Machine-learning estimates, not calculations

Formula; Method; Remark; Work of separation [J/m²]
PtGeSe(010) [Pca21] grown on Ba3In2O6(001) [I4/mmm]; ML-predicted r²SCAN+rVV10; -; 0.45
Zn(0001) [P63/mmc] grown on AlSb(110) [F-43m]; ML-predicted r²SCAN+rVV10; this method failed a lab check: work of separation; 0.78
Zr(0001) on W-ended W2B(001) (CuAl2 structure); ML-predicted r²SCAN+rVV10; this method has passed no lab check, and failed one on pairs that react; 5.02
La(111) deposited on thortveitite-structured Y2Si2O7(111); ML-predicted r²SCAN+rVV10; this method failed a lab check: a work of adhesion's change between two substrates; 1.27
Pd(001) deposited on CrB-structured NbB(111); ML-predicted r²SCAN+rVV10; this method has passed no lab check, and failed one on pairs that react; 4.8
Ru(0001) deposited on FeSi-structured CoSi(001); ML-predicted r²SCAN+rVV10; this method has passed no lab check, and failed one on pairs that react; 4.36
Tm(10-11) [P63/mmc] grown on YH2(111) [Fm-3m]; ML-predicted r²SCAN+rVV10; -; 1.88
Cu2GeTe3(010) [Imm2] grown on Ba2ZnO3(001) [C2/c]; ML-predicted r²SCAN+rVV10; this method failed a lab check: work of separation; 0.91
Os(0001) deposited on Al-terminated aluminium diboride-structured AlB2(0001); ML-predicted r²SCAN+rVV10; this method has passed no lab check, and failed one on pairs that react; 4.27
Fm-3m ZrC(100) on P41212 SiO2(100); ML-predicted r²SCAN+rVV10; this method failed a lab check: work of separation; 2.1
Ni3B(010) [Pnma] grown on NiSi(011) [Pnma]; ML-predicted r²SCAN+rVV10; -; 4.33
Pm-3m PaIr3(110) on R-3m KSmS2(10-14); ML-predicted r²SCAN+rVV10; this method failed a lab check: work of separation; 1.83
P4/mmm Ba2Nb5O9(001) on P6/mmm LaZn5(10-10); ML-predicted r²SCAN+rVV10; -; 1.92
Rh(111) on Al-ended Ta2AlC(0001) (211 MAX structure); ML-predicted r²SCAN+rVV10; this method has passed no lab check, and failed one on pairs that react; 5.15
Nb3Sn(110) [Pm-3n] grown on Sb2Te(0001) [P-3m1]; ML-predicted r²SCAN+rVV10; -; 3.05
Hf(0001) [P63/mmc] grown on AlB2(10-11) [P6/mmm]; ML-predicted r²SCAN+rVV10; -; 4.46
ScNiSb(110) [F-43m] grown on Cu3AsS4(010) [Pmn21]; ML-predicted r²SCAN+rVV10; -; 1.89
Hf(10-10) [P63/mmc] grown on Nb2Se3(10-1) [P21/m]; ML-predicted r²SCAN+rVV10; -; 2.27
Hf3Ge2(110) [P4/mbm] grown on CsBr(110) [Pm-3m]; ML-predicted r²SCAN+rVV10; this method failed a lab check: work of separation; 0.72
In(101) [I4/mmm] grown on CuI(111)B [F-43m]; ML-predicted r²SCAN+rVV10; this method failed a lab check: work of separation; 0.48
Nb2GaC(0001) [P63/mmc] grown on ScGe(111) [Cmcm]; ML-predicted r²SCAN+rVV10; -; 3.64
Ni3C(01-12) [R-3c] grown on BaMg2Sb2(10-11) [P-3m1]; ML-predicted r²SCAN+rVV10; this method failed a lab check: work of separation; 2.25
RuAl(110) on MoO2(−101) (tugarinovite structure); ML-predicted r²SCAN+rVV10; this method has passed no lab check, and failed one on pairs that react; 1.92
KLaO2(0001) [R-3m] grown on LaSeF(10-12) [P63/mmc]; ML-predicted r²SCAN+rVV10; -; 0.4
P6/mmm Li3N(10-10) on Pm-3m SrZrO3(100); ML-predicted r²SCAN+rVV10; -; 1.85
F-43m GaP(110) on P63mc CdBr2(0001); ML-predicted r²SCAN+rVV10; -; 0.16
CoAl(110) [Pm-3m] grown on InGaP2(112) [P-4m2] [zincblende (110)]; ML-predicted r²SCAN+rVV10; this method failed a lab check: work of separation; 2.09
YbPd(111) [Pm-3m] grown on Pt3Ge(101) [I4/mcm]; ML-predicted r²SCAN+rVV10; -; 3.16
Pmmn Cu3Sn(021) on Pm-3m TaIr3(100); ML-predicted r²SCAN+rVV10; -; 3.78
La(001) deposited on zircon-structured ScPO4(100); ML-predicted r²SCAN+rVV10; this method failed a lab check: a work of adhesion's change between two substrates; 0.99
Hf3Te2(001) [I4/mmm] grown on Bi12GeO20(100) [I23]; ML-predicted r²SCAN+rVV10; this method failed a lab check: work of separation; 0.33
Fm-3m HgPo(110) on P-3m1 PtSe2(0001); ML-predicted r²SCAN+rVV10; -; 0.46